formula	theory	remark	formation energy [eV/atom]
amorphous Zr17Zn13S70	ML-r2SCAN+rVV10	a learned potential made the glass	-0.87
amorphous Se-Ge-As (14 at.% Ge and 9 at.% As, balance Se)	ML-r2SCAN+rVV10	a learned potential made the glass	-0.07
amorphous hafnium tantalum oxide (Hf0.84Ta0.16O2.08)	ML-r2SCAN+rVV10	a learned potential made the glass	-3.62
amorphous La77Lu23 oxynitride with 34% N	ML-r2SCAN+rVV10	a learned potential made the glass	-2.83